Machine-learning estimates for known or invented materials (not first-principles results)

[ML-r2SCAN meta-GGA] Na2TlGdBr6 (R-3, #148): estimated VBM–CBM gap = 3.18 eV
[ML-DFT-LDA] Lu3Ta2V15N20 (0001) (P6_3/mmc, #194): surface energy σ = 2.96 J/m²
[ML-HSE06 hybrid DFT] Tl6Nb2O7 (C2/c, #15): estimated VBM–CBM gap = 1.48 eV
[ML-r2SCANh] Cs2Nd2ZnCdTe6 (P-1, #2) (remark: without LO-TO splitting): ω_max(Γ) = 186 cm^-1
[ML-r2SCAN meta-GGA] HfCo2Si2 (I4/mmm), neutral Si vacancy, Si-rich: formation energy = 3.52 eV
[ML-r2SCAN+rVV10 with HSE06 band edges] P4/mmm CoPt(101) on Fm-3m Rb2O(111) (remark: this method failed a lab check): Schottky barrier to the conduction band = 2.08 eV
[ML-HSE06 hybrid DFT] Lu12SiO20 (310) (I23, #197), from the bulk band edges: IP = 6.57 eV
[ML-r2SCAN+rVV10] K2Cu2Pd3S8 (Pbca, #61): bulk modulus K = 36.9 GPa
[ML-r2SCAN, quasi-harmonic to first order] Sr2In2O4(O2) (Amm2, #38): direction-averaged linear expansion coefficient αL(300 K) computed with the r2SCAN functional = 11.0 10⁻⁶/K
[ML-r2SCAN meta-GGA] PuHf6Mn4Si7 (Cmmm), (201) surface: work function φ = 3.99 eV
[ML-r2SCAN+rVV10 with HSE06 band edges] PrMg(100) (Pm-3m)/CaTiO3(010) (Pnma) interface (remark: this method failed a lab check; 4f levels left out): Schottky barrier to the conduction band = 0.12 eV
[ML-r2SCAN+rVV10] PdS6Br2 (P-1, #2): electron effective mass m* = 1.64 mₑ
[ML-r2SCAN+rVV10 with HSE06 band edges] HfRu(110) (Pm-3m)/WSe2(0001) (P6_3/mmc) interface (remark: this method failed a lab check): Schottky barrier to the conduction band = 0.52 eV
[ML-r2SCAN meta-GGA] SrOGe2 (Cmcm), (110) surface: work function φ = 3.04 eV
[ML-r2SCAN with HSE06 band edges] AuCu on Ga2AsP(001) (remark: this method failed a lab check): Schottky barrier to the conduction band = 1.20 eV
[ML-r2SCAN meta-GGA] Si0.77Sc0.23O1.89 glass (remark: a learned potential made the glass): estimated band gap (tail states included) = 4.41 eV
[ML-RPBE] Nb3MoMn8 (11-20) (P3m1, #156): RPBE-calculated adsorption energy E_ads for CO = -2.01 eV
[ML-r2SCAN with HSE06 band edges] MoPt2Si3 in contact with 4H-SiC(000-1) (remark: this method failed a lab check): Schottky barrier to the conduction band = 1.27 eV
[ML-r2SCAN and r2SCAN+rVV10] BiSb7Te12 (C2/m, #12): ε∞ = 31.7
[ML-HSE06 hybrid DFT] AsS2 (P2_1, #4), germanium dopant on a sulfur site (remark: further charges may be stable): acceptor ionization energy (0/-1) = 1.41 eV
[ML-r2SCAN with HSE06 band edges] Cr3Ga on ZnO(0001) (remark: this method failed a lab check): Schottky barrier to the conduction band = -0.29 eV
[ML-RPBE] Er2Ag9Ga3 (110) (Cmcm, #63): RPBE-calculated adsorption energy E_ads for COOH = -0.97 eV
[ML-r2SCAN meta-GGA] La2CuN2 (114) (I4/mmm, #139): surface energy σ = 0.95 J/m²
[ML-HSE06 with spin–orbit coupling] InxGa1−xAs (x = 0.625)/InxGa1−xAs (x = 0.125) heterostructure on a (110) GaSb substrate (remark: this method failed a lab check): conduction band discontinuity ΔEc (positive if higher in In0.125Ga0.875As) = -0.01 eV
[ML-r2SCAN meta-GGA] La12Be9Si3Pd8Rh6 (Pmm2): plasma frequency = 2.57 eV
[ML-r2SCAN+rVV10] film of BN(0001) (P6_3/mmc) on Al2O3(0001) (R-3c) (remark: this method failed a lab check): ideal work of separation = 0.51 J/m²
[ML-GW (G0W0@r2SCAN)] KNaO (Cmce, #64): estimated VBM–CBM gap = 4.28 eV
[ML-r2SCAN meta-GGA] Ba3PdNi2 (Cmmm, #65): plasma frequency = 2.24 eV
[ML-r2SCAN+rVV10 with HSE06 band edges] WS2 (P6_3/mmc, #194), interstitial hydrogen (remark: further charges may be stable): E(+1/0) - E_VBM = 1.07 eV
[ML-r2SCAN+U] Ni2Ga6O11 (P4_2/mnm, #136): modulus of elasticity in shear = 93 GPa
[ML-r2SCAN meta-GGA] Zr (P63/mmc), dilute Nb solute: impurity solution energy relative to its pure element = 0.69 eV
[ML-HSE06 with spin–orbit coupling] In0.5625Al0.0625Ga0.375As/MgSe on InP(001) (remark: this method failed a lab check): conduction band discontinuity ΔEc (positive if higher in MgSe) = 0.99 eV